# Approximate values from a learned model for possibly hypothetical materials (not calculations)

With ML-DFT-r2SCAN, we obtain for ZnNi₂O₆ (space group #136) a B_0 of 203 GPa.

With ML-DFT-r2SCAN, we obtain for In₂GaAlSe₆ (space group #15) (T = 300 K) a lattice contribution to thermal conductivity in the isotopically pure limit of 0.89 W/(m·K).

With ML-HSE06 + SOC, we obtain for GaSb₀.₇₅As₀.₂₅/Ga₀.₁₈₇₅In₀.₈₁₂₅P on InP(001) (remark: this method failed a lab check) a VBO (GaAs₀.₂₅Sb₀.₇₅ relative to In₀.₈₁₂₅Ga₀.₁₈₇₅P) of 1.00 eV.

Calculations on TlAg₄₇S₂₄ (space group #10) with ML-DFT-r2SCAN yield an estimated band gap of 0.97 eV.

Calculations on Ca-terminated orthorhombic perovskite-type CaZrO₃(010) covered by CuAu(101) with ML-r2SCAN+rVV10 with HSE06 band edges yield an electron Schottky barrier of 2.45 eV.

With ML-DFT-r2SCAN, we obtain for CaAg2Sn2 (space group I4/mmm) (remark: without LO-TO splitting) an ω_max(Γ) of 192 1/cm.

With ML-r2SCAN+rVV10, we obtain for the (100) surface of LuPSe4 (space group P-1) an E_vac − E_VBM of 6.05 eV.

Calculations on Ge₄As₅Pb₆O₂₀ (space group #25) with ML-r2SCANh yield an estimated band gap of 2.30 eV.

With ML-DFT-r2SCAN, we obtain for the (111) surface of NbCoGa2 (space group P4/mmm) a vacuum work function of 4.58 eV.

With ML-r2SCAN+rVV10 with HSE06 band edges, we obtain for ilmenite-type ZnTiO₃(101̄4) covered by Nb(110) an electron Schottky barrier of 0.99 eV.

Calculations on a dilute Al dopant in iridium (Ir) (space group #166) with ML-r2SCAN+rVV10 yield a solution energy relative to the elemental solute of -1.53 eV.

Calculations on C replacing P (CP) in InGaP₂ (space group #115) with ML-DFT-HSE06 (remark: further charges may be stable) yield a (0/-1) thermodynamic transition level above the valence band edge of 0.03 eV.

With ML-DFT-r2SCAN, we obtain for the a-SiO₂/a-HfO₂ interface with Ca–In oxide interlayer (cation ratio 50:50, total cation dose 10.9×10¹⁴ cm⁻²) (remark: a learned potential made the glass; this method failed a lab check; the HfO2 is largely crystalline) a ΔV_th of -0.582 V.

Calculations on monolayer ZrNCl on a Rh(101̄0) electrode with ML-r2SCAN+rVV10 yield an unrelaxed separation energy per unit area of 0.55 J/m^2.

With ML-DFT-r2SCAN, we obtain for AgAl(SeO₄)₂ (space group #164) a ΔE_f of -1.12 eV per atom.

With ML-DFT-HSE06, we obtain for Li2CaGd4Mg4Sn4O16F8 (space group I4122) an estimated band gap of 4.95 eV.

With ML-r2SCAN+rVV10, we obtain for monazite-type LaPO₄(010) covered by Ga(010) (remark: this method failed a lab check) a W_sep of 0.47 J/m^2.

With ML-r2SCAN+rVV10 with HSE06 band edges, we obtain for the Au(100)/AgAuF₄(101) interface (remark: this method failed a lab check) an electron Schottky barrier of 0.94 eV.

Calculations on rutile-type MgF₂(101) covered by Nb(110) with ML-r2SCAN+rVV10 with HSE06 band edges yield an electron Schottky barrier of 2.70 eV.

With ML-DFT-r2SCAN, we obtain for Hg₃GeO₄ (space group #1) a B_0 of 35.1 GPa.

With ML-DFT-r2SCAN, we obtain for amorphous magnesium-silicon-phosphorus (72 at.% Mg, 17 at.% Si and 11 at.% P) (remark: a learned potential made the glass) a ΔE_form of -0.18 eV per atom.

With ML-DFT-r2SCAN, we obtain for Bi₂FeScO₆(100) surface (space group #4) an E_vac − E_VBM of 5.35 eV.

Calculations on Rh₆Zn₅Sn (space group #65) with ML-r2SCAN, quasi-harmonic to first order yield a r2SCAN-calculated average linear thermal expansivity at room temperature of 10.8 ×10⁻⁶ K⁻¹.

With ML-DFT-r2SCAN, we obtain for RaCa₇Zr₁₂O₃₂ (space group #8) an ε_inf of 3.80.

With ML-DFT-r2SCAN, we obtain for Ni8GeSi2 (space group C2/m) an estimated band gap of 0.00 eV.

Calculations on the (10-10) surface of La2PdRh (space group P-3m1) with ML-DFT-r2SCAN yield an E_surf of 0.95 J/m^2.

Calculations on Na₄Zn₃V₃O₁₂Br (space group #161) with ML-DD-r2SCANH with spin-orbit coupling yield an estimated band gap of 6.71 eV.

With ML-DFT-r2SCAN, we obtain for Ir₂CoAuFe₂ (space group #187) a B_0 of 218 GPa.

Calculations on In₂AsP(001) covered by ScNi₂ with ML-r2SCAN with HSE06 band edges (remark: this method failed a lab check) yield an electron Schottky barrier of -0.22 eV.

With ML-GW (G0W0 from r2SCAN), we obtain for MgTl₂Co₂F₁₀ (space group #2) an estimated band gap of 3.04 eV.

Calculations on Ba₂MgMoO₆(111) surface (space group #225) (from the bulk band edges) with ML-DFT-HSE06 yield an E_vac − E_VBM of 4.83 eV.

With ML-r2SCAN+rVV10, we obtain for C₆H₄Cl₂N₂InO (space group #51) (remark: without LO-TO splitting) an ω_max(Γ) of 3451 1/cm.